| formula | symmetry | case | method | result |
|---|---|---|---|---|
| KLi4Sb2 | R-3m | (0001) surface | an ML model of the study of adsorption in HSE06+D4 (starting from r2SCAN+rVV10's structures) | E_ads(S) from HSE06+D4 -0.7 eV |
| LiPd2As | Fm-3m | (110) slab | ML-RPBE | E_ads(H) from RPBE -0.2 eV |
| Hf4N | Pm-3m | (100) surface | ML-r²SCAN | r²SCAN ΔE_ads(H) -1.0 eV |
| RhPdSn | Pnma | (100) surface | ML-BEEF-vdW, on RPBE's structures | CO adsorption energy (BEEF-vdW) -1.5 eV |
| Y2Pd3Cu | R-3m | (0001) slab | ML-RPBE | E_ads(N) from RPBE -0.4 eV |
| Pd2NiAl | P4mm | (102) slab | ML-r²SCAN | r²SCAN ΔE_ads(S) -2.0 eV |
| Rh2PtPd | P4/mmm | (102) surface | ML-RPBE | E_ads(O) from RPBE 0.7 eV |
| Tl4S | P-42_1c | (112) slab | an ML model of the study of adsorption in HSE06+D4 (starting from r2SCAN's structures) | E_ads(H) from HSE06+D4 0.3 eV |
| ZrNb2W | Fm-3m | (111) surface | ML-RPBE | E_ads(H) from RPBE -0.8 eV |
| Ca4ZnO5 | C2/m | (40-1) slab | an ML model of the study of adsorption in HSE06 (starting from r2SCAN's structures) | E_ads of H2O (HSE06) -0.7 eV |
| Te4Cd | I4/m | (121) slab | ML-r²SCAN | energy of adsorption of OOH (r²SCAN meta-GGA) 4.1 eV |
| RaAu2SnS4 | I222 | (101) slab | ML-r²SCAN | energy of adsorption of OH (r²SCAN meta-GGA) 0.5 eV |
| HfZn | Cmcm | (111) slab | an ML model of the study of adsorption in HSE06 (starting from r2SCAN's structures) | E_ads of OH (HSE06) -2.0 eV |
| Fe6RhPd3 | C2/m | (001) slab | ML-RPBE | E_ads(H) from RPBE -0.2 eV |
| Mo2Ga5 | Pnma | (100) slab | ML-RPBE | E_ads(C) from RPBE 2.3 eV |
| Hf2Co3As | P6_3/mmc | (10-12) slab | an ML model of the study of adsorption in HSE06 (starting from r2SCAN's structures) | E_ads of H2O (HSE06) -1.0 eV |
| Rb2AsTe2 | C2/m | (201) slab | ML-RPBE | E_ads(N) from RPBE 2.0 eV |
| Y4ZnGa3 | Pmm2 | (110) surface | ML-RPBE | E_ads(H) from RPBE -0.7 eV |
| YScHf2P4 | P2/m | (102) surface | ML-RPBE | E_ads(N) from RPBE 0.3 eV |
| Zr2MoCN | Pmma | (100) slab | ML-BEEF-vdW, on RPBE's structures | E_ads(H) from BEEF-vdW -0.8 eV |
| LaPtSn2 | Immm | (001) slab | ML-RPBE | E_ads(H) from RPBE 0.0 eV |
| CsPd2Pb2O8 | P4_2/m | (100) slab | ML-RPBE | E_ads(Cl) from RPBE 0.4 eV |
| Y2Zn4Ga3 | Cmce | (101) slab | ML-r²SCAN | r²SCAN ΔE_ads(C) 2.5 eV |
| Sr3SiO | Pm-3m | (100) slab | ML-RPBE | OOH adsorption energy (RPBE) 1.6 eV |